Estimates, from a fitted model

ML-estimated longitudinal sound velocity [km/s]:
SeAl = 3.97
Bi11Ca14Rh = 3.28
AgAs2Ga3Te2 = 4.00
Cu0.5Ag0.5InTe2 = 3.37
Ta4.51Ni8.49 = 5.1
CoPSe = 6.8
CrGeSe3 = 3.41
Ba0.42Ni4Sb4.62Sn7.38 = 4.20
Gd2FeP2S2O7 = 5.4
rhombohedral Br3K2Li (R-3) = 3.12
Ce0.95Hf0.05O2 = 6.3
CaCsSb = 2.88
Ca3Bi2(SiO4)3 = 5.5
cubic Bi3O12Rh5 (Ia-3d) = 5.00
F2 = 2.49
Rb4PdI2Cl6 = 2.47
Co5La3O12 = 6.1
Cd0.88Zn0.12Te = 3.29
BrCl5NbRb = 2.56
VYb3 = 2.51
GeO4Sr2 = 5.4
SnZr = 4.73
Mn2InN = 4.81
Zn2.99Y0.01Sb1.5Bi0.5 = 3.38
Br3Eu = 2.64
LuNi0.97Co0.03Sb = 4.47
Ag2O0.98Se0.02 = 3.44
GeH2O9SiZn4 = 5.6
BBi2ClO4 = 3.77
Zn0.74Fe0.18Cd0.028Sr0.052Al1.99O4 = 8.6
cubic LaMo2 (Fd-3m) = 4.28
CGa2S = 6.4